Learned estimates of DFT results for possibly hypothetical materials (not first-principles results)

- amorphous Ta58W28La14 oxide: ML-r²SCAN (remark: a learned potential made the glass) total dielectric constant (electronic + ionic) 15.8
- Hf2Fe3Si (P63/mmc), (10-11) surface: ML-r²SCAN+rVV10 WF 3.66 eV
- NdP (R3c): ML-r²SCAN (remark: 4f levels left out) estimated band gap E_g 0.00 eV
- Ta5Si3/ZnSe(001) Schottky junction: ML-r²SCAN interfacial energy 1.33 J m-2
- KTlBa2Mg4W2O8(PO4)4 (R3): ML-r²SCAN+rVV10 ΔE_f -2.68 eV/atom
- Ta2MnRh (P4/mmm), (101) surface: ML-r²SCAN specific surface energy 2.46 J m-2
- (11-3) InTlF6 surface (P21/m), from the bulk band edges: ML-HSE ionisation energy 11.44 eV
- (110) CuMn4Ti5 surface (P4/mmm): ML-r²SCAN WF 4.36 eV
- Al0.6875Ga0.3125P0.625Sb0.375/GaAs1−xSbx (x = 0.375) heterostructure grown on GaAs(001): ML-HSE06 with spin–orbit coupling (remark: this method failed a lab check) conduction-band edge of the second layer above that of the first layer 0.02 eV
- FrMoCl6 (R-3): ML-r²SCAN+rVV10 estimated band gap E_g 0.27 eV
- Nb-doped SrO glass (17 cation % Nb): ML-r²SCAN with HSE06's shift (remark: a learned potential made the glass; this method failed a lab check) estimated E_g (Tauc) 4.25 eV
- Mo(100) on a rock-salt MgTe(100) substrate: ML-r²SCAN+rVV10 (remark: this method failed a lab check) W_sep 1.91 J m-2
- AuCu3/AlGaN2(10-10) Schottky junction: ML-r²SCAN interfacial energy 1.94 J m-2
- aluminum-sulfur glass (22 at.% Al and 78 at.% S): ML-r²SCAN with HSE06's shift (remark: a learned potential made the glass; this method failed a lab check) estimated E_g (Tauc) 2.46 eV
- Sr2VN3 (C2/c), (010) surface, from the bulk band edges: ML-r²SCAN ionisation energy 2.38 eV
- CuBiTeSe (R3m), temperature: 300: ML-r²SCAN average lattice thermal conductivity κ_L at 300 K without isotope scattering (Boltzmann transport equation, r2SCAN) 1.44 W/(m·K)